Surrogate-model predictions

We ran ML-predicted r²SCAN+rVV10 on zircon-type TbVO4 (110)/orthorhombic ZnSiN2 (100) and found that its work of interfacial separation is 1.34 J/m^2.
When rhombohedral BaSnF6 (01-12)/tetragonal Li2CN2 (101) is calculated with ML-predicted r²SCAN+rVV10, the work of interfacial separation is 0.54 J/m^2.